Estimated by a model fitted to DFT

| Crystal | Symmetry | Case | Functional | Result |
|---|---|---|---|---|
| alpha-SnO | #129 | Na-Te pair (Na$_\text{Sn}$–Te$_\text{O}$) | ML-predicted hybrid DFT (HSE06) | binding energy (positive if they attract) (between neutral defects) 0.59 eV |
| anatase TiO2 | I41/amd | Li on Ti's site next to interstitial Li | surrogate hybrid DFT (HSE06) | binding energy (positive if they attract) (Fermi level at the host's own trapped hole's level) 0.35 eV |
| ferroelectric orthorhombic HfO$_2$ | - | Lu-Li pair (Lu$_\text{Hf}$–Li$_\text{i}$) | estimated hybrid DFT (HSE06) | binding energy (positive if they attract) (Fermi level at the host's own trapped hole's level) 0 eV |
| alpha-Al$_2$O$_3$ | #167 | Be-Na pair (Be$_\text{Al}$–Na$_\text{Al}$) | ML-estimated hybrid DFT (HSE06) | binding energy (positive if they attract) (Fermi level at the valence band's top) 0.33 eV |
| bromellite (BeO) | - | Cl-F pair (Cl$_\text{i}$–F$_\text{i}$) | surrogate hybrid DFT (HSE06) | binding energy (positive if they attract) (Cl_i(+1) + F_i(-1) → Cl_i–F_i(0)) 1.88 eV |
| CdTe | - | H-Ni pair (H$_\text{i}$–Ni$_\text{i}$) | ML-predicted hybrid DFT (HSE06) | binding energy (positive if they attract) (H_i(-1) + Ni_i(0) → H_i–Ni_i(-1)) 0.38 eV |
| rhombohedral LaAlO3 | R-3c | Cl on O's site next to interstitial Ni | surrogate hybrid DFT (HSE06) | binding energy (positive if they attract) (Cl_O(+1) + Ni_i(+3) → Cl_O–Ni_i(+4)) -0.24 eV |
| BN | #216 | F atom occupying a N lattice site paired with vanadium at an interstitial site | ML-estimated hybrid DFT (HSE06) | binding energy (positive if they attract) (F_N(0) + vanadium_i(-1) → F_N–vanadium_i(-1)) 3.39 eV |